According to ML-DFT-HSE06, C9H13NO5 [P-1] has a predicted electronic band gap of 4.3 eV. At the ML-r²SCAN+rVV10 level, AgIn2AsS2 [#9] shows a predicted electronic band gap of 0.4 eV. At the ML-r²SCAN with HSE06 band edges level, Lu5Si3 on AlN(0001) (remark: this method failed a lab check) shows a barrier height ΦBn of 2.1 eV. At the ML-r²SCAN+rVV10 with HSE06 band edges level, monolayer PdSe2 in contact with Os(0001) (remark: this method failed a lab check) shows a barrier height ΦBn of 1.1 eV. According to ML-r²SCAN+rVV10, BaBiAlSe4 [#12] has a predicted electronic band gap of 1.9 eV. According to ML-r²SCAN+U, NiCoGaO4 [P4122] has a formation energy from the elements of -1.6 eV atom⁻¹. According to ML-r²SCAN+rVV10, a-AsTeSe (atomic ratio As:Te:Se = 39:17:44) (remark: a learned potential made the glass) has a formation energy per atom (E_form) of 0.0 eV atom⁻¹. At the ML-DFT-r2SCAN level, RbSnZrTe3 [#63] shows a predicted electronic band gap of 0.0 eV. At the ML-r²SCAN+rVV10 level, Fm-3m Co2MnSn(110) on C2/m Sr2Ru3O10(100) (remark: this method failed a lab check) shows a separation work of 1.8 J/m². At the ML-r²SCAN+rVV10 level, a-Nb–Ti–Pb–O (13.4 at.% Nb, 11.3 at.% Ti, 9.6 at.% Pb and 65.7 at.% O) (remark: a learned potential made the glass) shows a formation energy per atom (E_form) of -2.7 eV atom⁻¹. According to ML-PBEsol + SOC, Cu5TlP [P4/mmm] has a bulk resistivity at room temperature of 12 uOhm cm. At the ML model of a dielectric-dependent hybrid + SOC level, BaTiO3/Sr0.5Pb0.5HfO3 on BiSc0.75Lu0.25O3(001) (remark: this method failed a lab check) shows a ΔEc (second layer relative to the first layer) of 1.5 eV. At the ML-r²SCAN+rVV10 level, a-SiBN:H (72 at.% Si, 16 at.% B, 5 at.% N and 7 at.% H, mass density 2.044 g cm⁻³) (remark: a learned potential made the glass) shows a tensile modulus of 97 GPa. According to ML-r²SCAN+rVV10 with HSE06 band edges, a V(100) [Im-3m] contact to GaN(10-10) [P63mc] (remark: this method failed a lab check) has a barrier height ΦBn of 0.8 eV. At the ML-r²SCAN+rVV10 with HSE06 band edges level, Imma SiB3(010) on Fm-3m LiI(110) shows a ΔEv (film relative to the substrate) of 1.2 eV. According to ML-DFT-HSE06, a-Mg–Si–Al–Sr–O (15.4 at.% Mg, 11.2 at.% Si, 11.2 at.% Al, 3.7 at.% Sr and 58.4 at.% O) (remark: a learned potential made the glass) has a predicted bandgap with tail states of 5.2 eV.